Properties predicted by machine learning for materials that may not exist:

Compound & Symmetry & Method & Formation energy with spin-orbit coupling [eV/atom] \\
\hline
tetragonal Y$_{6}$HfMg$_{3}$Sn$_{2}$Te$_{3}$ & I$\bar{4}$m2, #119 & ML-r²SCAN & -0.85 \\
orthorhombic Sc$_{12}$V$_{10}$SnSb & Ama2, #40 & ML-r²SCAN & -0.11 \\
rhombohedral Sc$_{2}$Ni$_{3}$Sn$_{2}$ & R3m, #160 & ML-r²SCAN & -0.59 \\
orthorhombic Eu$_{12}$Y$_{9}$Sc$_{3}$Cu$_{4}$Ru$_{4}$ & Cmmm, #65 & ML-r²SCAN & -0.18 \\
Hf3Re3Ag6H2Pd3 & Immm & ML-r²SCAN & -0.18 \\
rhombohedral Ba$_{2}$IrIn & R3m, #160 & ML-r2SCAN+rVV10 & -0.31 \\
tetragonal RbLiZnO$_{2}$ & I$\bar{4}$m2, #119 & ML-r²SCAN & -1.70 \\
tetragonal Ag$_{2}$BeSnS$_{4}$ & I$\bar{4}$2m, #121 & ML-r²SCAN & -0.51 \\